Properties predicted by machine learning for materials that may not exist:

Q: What does ML-HSE06 with spin–orbit coupling give for the In0.375Ga0.625As0.5625P0.4375/GaAs heterojunction (substrate: GaAs(110))?
A: The predicted first layer's gap is 1.35 eV.

Q: What does ML-HSE06 with spin–orbit coupling give for the In0.125Ga0.875As0.8125P0.1875/AlxGa1−xAs (x = 0.6875) heterojunction (substrate: Al0.5Ga0.5P(001))?
A: The predicted first layer's gap is 1.41 eV.

Task: estimate the ML-HSE06 with spin–orbit coupling result for Al0.75Ga0.25N/In0.0625Al0.6875Ga0.25N on AlN(0001).
Answer: predicted first layer's gap 5.11 eV

Task: estimate the ML-HSE06 with spin–orbit coupling result for the InxGa1−xAs (x = 0.875)/In0.625Al0.375As0.875P0.125 heterojunction (substrate: InP(001)).
Answer: predicted first layer's gap 0.364 eV

Task: estimate the ML-HSE06 with spin–orbit coupling result for GaSb/In0.0625Al0.3125Ga0.625As on In0.3125Ga0.6875As(110).
Answer: predicted first layer's gap 0.411 eV

Q: What does ML-HSE06 with spin–orbit coupling give for the Al0.0625Ga0.9375As0.25P0.75/InxAl1−xAs (x = 0.5625) heterojunction (substrate: GaAs(001))?
A: The predicted first layer's gap is 1.69 eV.

Q: What does ML-HSE06 with spin–orbit coupling give for In0.9375Ga0.0625As/In0.5Ga0.5Sb on InP(001)?
A: The predicted first layer's gap is 0.332 eV.

Task: estimate the ML-HSE06 with spin–orbit coupling result for the InxGa1−xP (x = 0.4375)/In0.375Al0.5Ga0.125As heterojunction (substrate: InP(001)).
Answer: predicted first layer's gap 1.32 eV

Q: What does ML-HSE06 with spin–orbit coupling give for the InxGa1−xAs (x = 0.8125)/AlAs1−xSbx (x = 0.125) heterojunction (substrate: GaP(110))?
A: The predicted first layer's gap is 0.319 eV.

Task: estimate the ML-HSE06 with spin–orbit coupling result for the GaSb/InxGa1−xP (x = 0.375) heterojunction (substrate: GaSb(110)).
Answer: predicted first layer's gap 0.60 eV

Task: estimate the ML-HSE06 with spin–orbit coupling result for the GaP/GaAs1−xPx (x = 0.375) heterojunction (substrate: Al0.8125Ga0.1875P(001)).
Answer: predicted first layer's gap 2.19 eV

Q: What does ML-HSE06 with spin–orbit coupling give for the Ge/Si0.71875Ge0.1875Sn0.09375 heterojunction (substrate: Si0.0625Ge0.9375(001))?
A: The predicted first layer's gap is 0.72 eV.

Q: What does ML-HSE06 with spin–orbit coupling give for the AlAs1−xPx (x = 0.0625)/InxAl1−xAs (x = 0.0625) heterojunction (substrate: GaAs(001))?
A: The predicted first layer's gap is 1.99 eV.

Task: estimate the ML-HSE06 with spin–orbit coupling result for Al0.5Ga0.5As/In0.875Ga0.125P on GaAs(001).
Answer: predicted first layer's gap 1.97 eV

Q: What does ML-HSE06 with spin–orbit coupling give for the InxGa1−xSb (x = 0.4375)/InAs1−xSbx (x = 0.0625) heterojunction (substrate: InP(001))?
A: The predicted first layer's gap is 0.319 eV.

Q: What does ML-HSE06 with spin–orbit coupling give for the InAs/InxAl1−xSb (x = 0.375) heterojunction (substrate: GaSb(001))?
A: The predicted first layer's gap is 0.260 eV.

Q: What does ML-HSE06 with spin–orbit coupling give for the GaAs1−xPx (x = 0.0625)/Si heterojunction (substrate: Ge(110))?
A: The predicted first layer's gap is 1.31 eV.

Task: estimate the ML-HSE06 with spin–orbit coupling result for the AlAs1−xSbx (x = 0.5625)/AlAs heterojunction (substrate: GaAs(001)).
Answer: predicted first layer's gap 1.06 eV

Task: estimate the ML-HSE06 with spin–orbit coupling result for the InxGa1−xSb (x = 0.3125)/ZnxMg1−xTe (x = 0.6875) heterojunction (substrate: GaSb(001)).
Answer: predicted first layer's gap 0.363 eV

Task: estimate the ML-HSE06 with spin–orbit coupling result for InAs0.75P0.0625Sb0.1875/Hg0.4375Cd0.125Mg0.4375Se on GaSb(001).
Answer: predicted first layer's gap 0.138 eV

Q: What does ML-HSE06 with spin–orbit coupling give for the In0.75Al0.25As0.125Sb0.875/InSb heterojunction (substrate: CdTe(110))?
A: The predicted first layer's gap is 0.269 eV.

Q: What does ML-HSE06 with spin–orbit coupling give for the InxGa1−xP (x = 0.4375)/Al0.5625Ga0.4375As0.6875P0.3125 heterojunction (substrate: GaAs(001))?
A: The predicted first layer's gap is 1.97 eV.

Task: estimate the ML-HSE06 with spin–orbit coupling result for InAs0.125P0.4375Sb0.4375/ZnTe on GaSb(001).
Answer: predicted first layer's gap 0.400 eV

Task: estimate the ML-HSE06 with spin–orbit coupling result for the In0.125Al0.8125Ga0.0625As0.125P0.875/In0.125Al0.375Ga0.5As heterojunction (substrate: Al0.5625Ga0.4375As(110)).
Answer: predicted first layer's gap 2.04 eV

Task: estimate the ML-HSE06 with spin–orbit coupling result for Al0.8125Ga0.1875P/Al0.625Ga0.375P on GaP(001).
Answer: predicted first layer's gap 2.21 eV

Q: What does ML-HSE06 with spin–orbit coupling give for In0.625Ga0.375As/In0.1875Al0.75Ga0.0625As0.6875Sb0.3125 on Ge(110)?
A: The predicted first layer's gap is 0.59 eV.

Task: estimate the ML-HSE06 with spin–orbit coupling result for In0.625Ga0.375Sb/GaAs0.0625Sb0.9375 on Al0.4375Ga0.5625Sb(001).
Answer: predicted first layer's gap 0.195 eV

Task: estimate the ML-HSE06 with spin–orbit coupling result for In0.125Al0.6875Ga0.1875P0.625Sb0.375/In0.125Al0.875As0.4375Sb0.5625 on InP(001).
Answer: predicted first layer's gap 1.33 eV

Q: What does ML-HSE06 with spin–orbit coupling give for the AlAs0.25P0.3125Sb0.4375/GaAs1−xPx (x = 0.3125) heterojunction (substrate: GaAs(001))?
A: The predicted first layer's gap is 1.23 eV.

Q: What does ML-HSE06 with spin–orbit coupling give for the GaAs1−xSbx (x = 0.875)/AlP heterojunction (substrate: GaAs(001))?
A: The predicted first layer's gap is 0.529 eV.

Q: What does ML-HSE06 with spin–orbit coupling give for the InxGa1−xAs (x = 0.5)/InAs1−xPx (x = 0.25) heterojunction (substrate: GaSb(001))?
A: The predicted first layer's gap is 0.270 eV.

Task: estimate the ML-HSE06 with spin–orbit coupling result for the InxGa1−xAs (x = 0.125)/In0.0625Al0.8125Ga0.125As0.4375P0.5625 heterojunction (substrate: Si0.5Ge0.5(110)).
Answer: predicted first layer's gap 1.05 eV